ML estimates for materials that may not exist (not first-principles results)

According to ML-r²SCAN, Ac2CoSi3 in P6/mmm has a spectral reflectance R(λ) at 650 nm of 46.1 %.
At the ML-r²SCAN level, SrYO(BO3) in P21/c shows an ionic permittivity of 7.8.
At the ML-r2SCAN+rVV10 with HSE06 band edges level, the orthorhombic Al$_2$TiO$_5$ (010)/cubic SrS (100) heterojunction shows a conduction-band offset (Al$_2$TiO$_5$ minus SrS) of -1.63 eV.
At the ML-r²SCAN level, rhombohedral SrPd$_2$Ga in #166 shows a maximum phonon gap of 14 cm⁻¹.